A fitted model's guesses:

We ran ML-r2SCAN+rVV10 on orthorhombic Zn₃SiSn₂N₆ (Pnma) and found that its highest longitudinal phonon frequency at gamma is 904 cm-1.

We ran ML-r2SCAN+rVV10 on tetragonal AgInGeTe₄ (I4̄) and found that its highest longitudinal phonon frequency at gamma is 226 cm-1.

When monoclinic Ba₂Ca₂PdO₆ (P2₁/c) is calculated with ML-r²SCAN, the highest longitudinal phonon frequency at gamma is 623 cm-1.

We ran ML-r2SCAN+U on triclinic MnCrVO₆ (P1) and found that its highest longitudinal phonon frequency at gamma is 842 cm-1.

When NiPtO3 (R3) is calculated with ML-r²SCAN, the highest longitudinal phonon frequency at gamma is 661 cm-1.

When orthorhombic Ti₆VCrSn₂O₁₉ (Pnma) is calculated with ML-r2SCAN+U, the highest longitudinal phonon frequency at gamma is 872 cm-1.

We ran ML-r²SCAN on orthorhombic Sc₂MoN₄ (Imma) and found that its highest longitudinal phonon frequency at gamma is 812 cm-1.

We ran ML-r2SCAN+U on hexagonal KMn(CO₃)Cl (P6̄c2) and found that its highest longitudinal phonon frequency at gamma is 1577 cm-1.